## Cu(111) (Fm-3m) on top of AlSb(111)B (F-43m), lattice match 2
ML-r2SCAN+rVV10 with HSE06 band edges results
remark: this method failed a lab check
barrier height ΦBn: 1.04 eV

## Ni3Si(100) (Pm-3m) on top of SiO2(001) (P4_12_12)
ML-r2SCAN+rVV10 with HSE06 band edges results
remark: this method failed a lab check
barrier height ΦBn: 3.55 eV

## Nb2Se3(10-1) (P2_1/m) on top of CaTe(100) (Fm-3m)
ML-r2SCAN+rVV10 with HSE06 band edges results
remark: this method failed a lab check
barrier height ΦBn: 1.71 eV

## YGe3(001) (Cmcm) on top of ZnS(110) (F-43m)
ML-r2SCAN+rVV10 with HSE06 band edges results
remark: this method failed a lab check
barrier height ΦBn: 1.45 eV

## Fm-3m Ag(111) on Pn-3m SiC2N4(100)
ML-r2SCAN+rVV10 with HSE06 band edges results
remark: this method failed a lab check
barrier height ΦBn: 3.46 eV

## WN(10-10) (P-6m2) on top of SrS(100) (Fm-3m)
ML-r2SCAN+rVV10 with HSE06 band edges results
remark: this method failed a lab check
barrier height ΦBn: 2.28 eV

## HoS(100) (Fm-3m) on top of InGaSb2(100) (P-4m2) [zincblende (110)]
ML-r2SCAN+rVV10 with HSE06 band edges results
remark: this method failed a lab check; 4f levels left out
barrier height ΦBn: 0.15 eV

## P6/mmm YCo5(0001) on P63mc AlN(11-20), fit 4
ML-r2SCAN+rVV10 with HSE06 band edges results
remark: this method failed a lab check
barrier height ΦBn: 2.84 eV

## W(110) (Im-3m) on top of RbCaF3(110) (Pm-3m)
ML-r2SCAN+rVV10 with HSE06 band edges results
remark: this method failed a lab check
barrier height ΦBn: 2.52 eV

## MnAl(201) (P4/mmm) on top of Li2O(111) (Fm-3m)
ML-r2SCAN+rVV10 with HSE06 band edges results
remark: this method failed a lab check
barrier height ΦBn: 3.92 eV

## P6/mmm SrPd5(0001) on Cc Cu2SiS3(010)
ML-r2SCAN+rVV10 with HSE06 band edges results
remark: this method failed a lab check
barrier height ΦBn: 1.44 eV

## Pb(111) (Fm-3m) on top of Si3Ge(112) (P-4m2) [diamond structure (110)]
ML-r2SCAN+rVV10 with HSE06 band edges results
remark: this method failed a lab check
barrier height ΦBn: 0.63 eV